Estimates from a network trained on simulations for possibly hypothetical materials (not calculations)

Task: estimate the ML-r²SCAN result for Ni5AlAs (P4/mmm).
Answer: mean sound speed 3.75 km/s

Q: What does ML-r²SCAN+U shifted to the HSE06 gap give for the magnesium copper oxide Mg3Cu2O7 (Cmc21, no. 36)?
A: The onset of direct absorption at 1 per μm is 1.73 eV.

Task: estimate the ML-HSE06 with spin–orbit coupling result for the In0.375Ga0.625As/Al0.125Ga0.875As heterojunction, pseudomorphic on GaAs(001).
Answer: predicted second layer's gap 1.44 eV

Q: What does ML-r²SCAN give for Ti6Nb16Sn6Mo12Pt (P4mm)?
A: The unscreened plasma energy of free electrons is 3.18 eV.